Formula & Functional & Remark & Density [g/cm³] \\
\hline
amorphous Na45Cu33Al22 oxide & ML-r²SCAN+rVV10 & a learned potential made the glass & 3.50 \\
amorphous P52Al42Ti6 oxide & ML-r²SCAN+rVV10 & a learned potential made the glass & 2.64 \\
a-Te63Ag17Si15Se5 & ML-r²SCAN+rVV10 & a learned potential made the glass & 5.79 \\
a-SiO2-ZrO2-Al2O3 (37.4 mol% ZrO2 and 7 mol% Al2O3, balance SiO2) & ML-r²SCAN+rVV10 & a learned potential made the glass & 3.39 \\
a-Hf0.96Ca0.04O1.76N0.13 & ML-r²SCAN+rVV10 & a learned potential made the glass & 9.40 \\
a-Si0.53Zn0.23Al0.17Zr0.07O0.77N0.61 & ML-r²SCAN+rVV10 & a learned potential made the glass & 3.51 \\
a-Se45Si37Sn18 & ML-r²SCAN+rVV10 & a learned potential made the glass & 4.06 \\
a-Te50S46Ge4 & ML-r²SCAN+rVV10 & a learned potential made the glass & 4.36 \\
amorphous P28Se72 & ML-r²SCAN+rVV10 & a learned potential made the glass & 3.81 \\
amorphous Al2O3-doped SiO2 (22 mol% Al2O3) & ML-r²SCAN+rVV10 & a learned potential made the glass & 2.42 \\
amorphous Ni43Ga26Al20Nb11 oxide & ML-r²SCAN+rVV10 & a learned potential made the glass & 4.82 \\
Pb66Ti34 amorphous alloy & ML-DFT (r2SCAN) & a learned potential made the glass & 8.90 \\
amorphous Hf59La36Si5 oxide & ML-r²SCAN+rVV10 & a learned potential made the glass & 7.85 \\
amorphous As21Ge8Se71 & ML-r²SCAN+rVV10 & a learned potential made the glass & 4.29 \\
a-GeO1.26N0.49 & ML-r²SCAN+rVV10 & a learned potential made the glass & 4.25 \\
a-La2O3-HfO2-SiO2-Nb2O5 (34.5 mol% HfO2, 21.6 mol% SiO2 and 3.6 mol% Nb2O5, balance La2O3) & ML-r²SCAN+rVV10 & a learned potential made the glass & 6.43 \\
amorphous TiO2/Y2O3-doped HfO2 (6.2 mol% TiO2 and 3.6 mol% Y2O3) & ML-r²SCAN+rVV10 & a learned potential made the glass & 8.94 \\
a-Sc2O3-SiO2-WO3-MgO (30.6 mol% SiO2, 16.7 mol% WO3 and 13.9 mol% MgO, balance Sc2O3) & ML-r²SCAN+rVV10 & a learned potential made the glass & 4.00 \\
amorphous Ta75Ge20Al5 oxide & ML-r²SCAN+rVV10 & a learned potential made the glass & 6.67 \\
a-TiO2-ZrO2-HfO2-PbO (23 mol% ZrO2, 15 mol% HfO2 and 11 mol% PbO, balance TiO2) & ML-r²SCAN+rVV10 & a learned potential made the glass & 5.80 \\
a-Ta2O5-HfO2-Al2O3 (37.5 mol% Ta2O5 and 18.8 mol% Al2O3, balance HfO2) & ML-r²SCAN+rVV10 & a learned potential made the glass & 7.38 \\
a-Te61S31Ge8 & ML-r²SCAN+rVV10 & a learned potential made the glass & 4.76 \\
amorphous In8Te70Se22 & ML-r²SCAN+rVV10 & a learned potential made the glass & 5.58 \\
a-Al2O3-TeO2 (48.5 mol% TeO2, balance Al2O3) & ML-r²SCAN+rVV10 & a learned potential made the glass & 4.19 \\